| Formula | Space group | System | Functional | Remark | Result |
|---|---|---|---|---|---|
| tetragonal Ba₂BiRbTe | I4/m | - | ML-r2SCAN+rVV10 | - | mean lattice thermal conductivity with one isotope of each element at 300 K by the Boltzmann equation in r2SCAN 0.73 W/(m K) |
| amorphous niobium hafnium barium oxide (Hf/(Nb+Hf+Ba) = 0.09, Ba/(Nb+Hf+Ba) = 0.08) | - | - | ML-r2SCAN+rVV10 | a learned potential made the glass | density 4.72 g/cm³ |
| triclinic Cu₂Sr₁₃ | P-1 | - | ML-r2SCAN | - | plasma frequency 1.93 eV |
| cubic BaMoO₃ (100)/tetragonal Mo₅Si₃ (110) | - | - | ML-r2SCAN+rVV10 | this method failed a lab check | work of separation 2.62 J/m² |
| interface between K (110) and SiO₂ (001) (α-cristobalite structure) | - | - | ML-r2SCAN+rVV10 with HSE06 band edges | - | electron barrier 2.20 eV |
| orthorhombic EuNaO₄V | Cmcm | (010) face | ML-PBEsol | - | surface energy 0.50 J/m² |
| amorphous zirconium silicon phosphorus oxide (Si/(Zr+Si+P) = 0.22, P/(Zr+Si+P) = 0.1) | - | - | ML-r2SCAN with HSE06's shift | a learned potential made the glass; this method failed a lab check | predicted Tauc gap 5.35 eV |
| rhombohedral AlAu₂Pt₈SnY₆ | R3 | - | ML-r2SCAN | - | shear modulus 34.6 GPa |
| tetragonal ordered BeSn₀.₅Ge₀.₅As₂ | I-4 | Hᵢ defect, growth conditions most conducive to defect formation | ML-r2SCAN with HSE06 band edges | further charges may be stable | formation energy with Fermi level in mid gap 1.97 eV |
| hexagonal AsAuC₂Ti₄ | P-6m2 | - | ML-r2SCAN | - | predicted band gap 0.00 eV |
| monoclinic F₇PrZr | P2₁ | temp. 300 K | ML-r2SCAN | - | isotopically pure lattice thermal conductivity 0.89 W/(m K) |
| hexagonal CdSe (10-10)/hexagonal AlN (0001)A | - | - | ML-r2SCAN+rVV10 | this method failed a lab check | work of separation 1.58 J/m² |